Estimated by a model fitted to DFT

| Formula | Space group | System | Method | Binding energy (positive if they attract) (between neutral defects) [eV] |
|---|---|---|---|---|
| 4H-SiC | P63mc | Sn on C's site next to vanadium (V, which isn't a vacancy) on Si's site | surrogate HSE06 hybrid DFT | 0.94 |
| monoclinic HfO2 | P21/c | Re on Hf's site next to Ta on Hf's site | ML-estimated HSE06 hybrid DFT | 0.22 |